Within ML-r2SCAN meta-GGA, Ge2VO4 (P42/mbc) is found to have an estimated band gap of 0.49 eV.
Within ML-r2SCAN meta-GGA, Cs₂ZrSe₃ (P1, no. 1) is found to have a mean electron effective mass of 1.78 m_e.